## CsPu2Co8 (C2/m)
ML-r2SCAN meta-GGA results
estimated bandgap: 0.00 eV

## Lu3OTa6 (Cmmm)
ML-r²SCAN+rVV10 results
estimated bandgap: 0.00 eV

## BaGa2Cl8 (P2/c)
ML-r²SCAN+rVV10 results
estimated bandgap: 5.09 eV

## NbO(AsO4) (Cc)
ML-r2SCAN meta-GGA results
estimated bandgap: 3.69 eV